Estimated by a model fitted to DFT

## 4H-SiC, mobile interstitial Be with charge 0
surrogate HSE06 results
rate-limiting migration barrier: 1.94 eV

## C (space group Fd-3m), F hopping via vacancies, diamond-cubic, on C's site, paired with a vacancy of C, charge -1
ML-HSE06 results
hopping barrier for long-range diffusion: 5.87 eV

## WC-type TaN, Mn on N moving with a neighbouring V_N
ML-r2SCAN results
hopping barrier for long-range diffusion: 4.42 eV

## AlAs (space group F-43m), 0 state of O in interstitial configuration, zinc-blende
estimated r2SCAN results
migration energy: 2.14 eV

## monoclinic ZrO2, C_O–V_O complex with charge +2
ML-predicted r2SCAN results
activation energy for migration: 2.23 eV

## polar orthorhombic HfO2, Fe_Hf with a neighbouring V_Hf with charge -5
ML-predicted r2SCAN results
diffusion barrier: 2.43 eV

## Cu2O, interstitially diffusing Ru with charge +1, cuprite
ML-estimated r2SCAN results
migration barrier: 0.83 eV

## MgO (space group Fm-3m), Ge_Mg-V_Mg pair, q = 0, rock-salt
ML-r2SCAN results
energy barrier for diffusion (excluding formation): 2.46 eV